1. orthorhombic Gd3NbO7(010)/hexagonal ZnO(11-20): ML-r2SCAN+rVV10 (remark: this method failed a lab check) work of separation W_sep 1.28 J/m^2
2. hexagonal CuAlO2(10-10)/SiO2(101) (I-42d): ML-r2SCAN+rVV10 (remark: this method failed a lab check) work of separation W_sep 1.89 J/m^2